Compound	Theory	Remark	Valence offset (film less substrate) [eV]
P3121 Se(10-10) on Fm-3m BaS(100), fit 2	ML-r²SCAN+rVV10 with HSE06 band edges	-	0.39
Pna21 BeSiN2(010) on P4mm BaTiO3(100)	ML-r²SCAN+rVV10 with HSE06 band edges	-	0.70
hexagonal BeO(10-10) deposited on tetragonal Cu2CdSnS4(001)	ML-r²SCAN+rVV10 with HSE06 band edges	-	-3.38
orthorhombic TlAgTe(101) deposited on cubic GaP(110)	ML-r²SCAN+rVV10 with HSE06 band edges	-	0.37
P3221 SiO2(10-10) on P42/mnm MgTa2O6(101)	ML-r²SCAN+rVV10 with HSE06 band edges	-	-1.16
cubic NaF(100) deposited on tetragonal InGaP2(100) [zincblende (110)]	ML-r²SCAN+rVV10 with HSE06 band edges	-	-4.75
SiC(110) (F-43m) deposited on cubic BaTe(100)	ML-r²SCAN+rVV10 with HSE06 band edges	-	-0.36
monoclinic Ta2O5(100) deposited on NdGaN2(010) (Pmc21) [wurtzite (10-10)]	ML-r²SCAN+rVV10 with HSE06 band edges	4f levels left out	-2.86